{"compound": "Ge0.6B0.4O1.8 in contact with 4H-SiC", "method": "ML-r2SCAN with hybrid band edges", "remark": "a learned potential made the glass; this method failed a lab check", "electron barrier [eV]": 1.13}
{"compound": "Ta0.9Nb0.1O2.14N0.24 in contact with 4H-SiC", "method": "ML-r2SCAN with hybrid band edges", "remark": "a learned potential made the glass; this method failed a lab check", "electron barrier [eV]": 0.03}
{"compound": "Sn0.7La0.3O1.85 in contact with SiGe", "method": "ML-r2SCAN with hybrid band edges", "remark": "a learned potential made the glass; this method failed a lab check", "electron barrier [eV]": -0.26}
{"compound": "Ca0.7Sc0.3Se0.99N0.11 in contact with germanium", "method": "ML-r2SCAN with hybrid band edges", "remark": "a learned potential made the glass; this method failed a lab check", "electron barrier [eV]": 1.80}
{"compound": "Hf0.7Si0.3S2 in contact with gallium nitride", "method": "ML-r2SCAN with hybrid band edges", "remark": "a learned potential made the glass; this method failed a lab check", "electron barrier [eV]": 1.28}
{"compound": "Y0.9Be0.1O2.01N0.22 in contact with germanium", "method": "ML-r2SCAN with hybrid band edges", "remark": "a learned potential made the glass; this method failed a lab check", "electron barrier [eV]": 2.34}
{"compound": "Al0.7Ba0.3S0.82N0.35 in contact with germanium", "method": "ML-r2SCAN with hybrid band edges", "remark": "a learned potential made the glass; this method failed a lab check", "electron barrier [eV]": 2.06}
{"compound": "Sb0.7Hf0.3O2.35 in contact with gallium nitride", "method": "ML-r2SCAN with hybrid band edges", "remark": "a learned potential made the glass; this method failed a lab check", "electron barrier [eV]": 0.02}
{"compound": "amorphous In0.5Si0.5O1.5N0.17 on 4H-SiC", "method": "ML-r2SCAN with hybrid band edges", "remark": "a learned potential made the glass; this method failed a lab check", "electron barrier [eV]": -0.84}
{"compound": "amorphous B0.7Al0.3O1.5 on InSb", "method": "ML-r2SCAN with hybrid band edges", "remark": "a learned potential made the glass; this method failed a lab check", "electron barrier [eV]": 4.90}
{"compound": "amorphous La0.9Y0.1O1.5 on In2AsP", "method": "ML-r2SCAN with hybrid band edges", "remark": "a learned potential made the glass; this method failed a lab check", "electron barrier [eV]": 2.88}
{"compound": "calcium oxide in contact with germanium", "method": "ML-r2SCAN with hybrid band edges", "remark": "a learned potential made the glass; this method failed a lab check", "electron barrier [eV]": 2.00}
{"compound": "Ta0.9La0.1O2.4 in contact with SiGe", "method": "ML-r2SCAN with hybrid band edges", "remark": "a learned potential made the glass; this method failed a lab check", "electron barrier [eV]": 1.08}
{"compound": "Al0.7B0.3O1.5 in contact with indium arsenide", "method": "ML-r2SCAN with hybrid band edges", "remark": "a learned potential made the glass; this method failed a lab check", "electron barrier [eV]": 4.22}
{"compound": "Lu2Zn2O5 in contact with tungsten disulfide monolayer", "method": "ML-r2SCAN with hybrid band edges", "remark": "a learned potential made the glass; this method failed a lab check", "electron barrier [eV]": 1.55}
{"compound": "amorphous Sb0.6Ta0.4O1.9 on GaN", "method": "ML-r2SCAN with hybrid band edges", "remark": "a learned potential made the glass; this method failed a lab check", "electron barrier [eV]": 1.19}